Properties predicted by machine learning for materials that may not exist (not simulated directly)

Formula & Symmetry & System & Functional & Remark & Result \\
\hline
NbTe$_{2}$ (20$\bar{1}$) on top of Al$_{4}$C$_{3}$ (0001) & - & - & ML-r²SCAN+rVV10 & this method failed a lab check & work of separation per unit area 0.47 J m-2 \\
junction between Al$_{x}$Ga$_{1-x}$As (x = 0.4375) and In$_{0.3125}$Al$_{0.5}$Ga$_{0.1875}$P on GaAs(001) & - & - & ML-HSE06+SOC & this method failed a lab check & valence band offset ΔE$_{v}$ (positive if lower in In$_{0.3125}$Al$_{0.5}$Ga$_{0.1875}$P) 0.47 eV \\
Mg$_{2}$ZnS$_{3}$ & Pc & - & ML-r2SCAN meta-GGA & - & high-frequency dielectric constant 4.21 \\
V$_{2}$CaO$_{2}$ & I4$_{1}$/amd & - & ML-r2SCAN meta-GGA & - & total (electronic + ionic) dielectric constant 17.9 \\
tetragonal As$_{2}$O$_{5}$(101) slab & - & - & ML-r²SCAN+rVV10 & - & γ$_{surf}$ 0.96 J m-2 \\
TiNiSr & Cmcm & (001) surface & ML-r2SCAN meta-GGA & - & γ$_{surf}$ 0.46 J m-2 \\
Sc2Ni2Sn & P4/mbm & - & ML-r2SCAN meta-GGA & - & average linear thermal expansivity at T = 300 K 12.8 ppm/K \\
beta-Ca & - & V at infinite dilution & ML-r2SCAN meta-GGA & - & heat of solution ΔH$_{sol}$ from the pure element 1.24 eV \\